Machine-learning estimates for known or invented materials (not simulated directly).

N14H13IO4 in P-1 by ML-r²SCAN+rVV10 => electron effective mass 6.9 m_e
orthorhombic CaZr2O2N2 in Cmc2_1, No. 36 by ML-DFT-r2SCAN => electron effective mass 0.78 m_e
orthorhombic NaScMgS3 in Cmcm, No. 63 by ML-r²SCAN+rVV10 => electron effective mass 0.99 m_e
monoclinic CsCrLaO6 in P2_1, No. 4 by ML-r²SCAN+U => electron effective mass 18.4 m_e
NaBe4N3 in Cmcm by ML-DFT-r2SCAN => electron effective mass 0.49 m_e
trigonal AlMo2(BO3)3 in P-3, No. 147 by ML-r²SCAN+U => electron effective mass 5.9 m_e
monoclinic HfPN3 in C2/c, No. 15 by ML-r²SCAN, without spin-orbit coupling, over all directions => electron effective mass 0.99 m_e
Zn4Mn3O10 in Cmce by ML-r²SCAN+U => electron effective mass 2.45 m_e
triclinic Mg3Zn12Sn2Te5O12 in P-1, No. 2 by ML-DFT-r2SCAN => electron effective mass 0.50 m_e
orthorhombic K2ZnSi2O6 in C222_1, No. 20 by ML-DFT-r2SCAN => electron effective mass 0.48 m_e
trigonal TlSrScF6 in P-31c, No. 163 by ML-DFT-r2SCAN => electron effective mass 1.03 m_e
monoclinic ordered Sn0.5Ge0.5Te in P2_1/m, No. 11 by ML-r²SCAN+rVV10 => electron effective mass 0.213 m_e
cubic SeSn in P-43n, No. 218 by ML-DFT-r2SCAN => electron effective mass 0.35 m_e
cubic Rb8NaLi3La4F24 in Fm-3m, No. 225 by ML-r²SCAN+rVV10 => electron effective mass 5.5 m_e
triclinic Y36Mo5SeO72 in P-1, No. 2 by ML-DFT-r2SCAN => electron effective mass 12.3 m_e
triclinic C36H36Be2O2W2Sn in P1, No. 1 by ML-r²SCAN+rVV10 => electron effective mass 9.9 m_e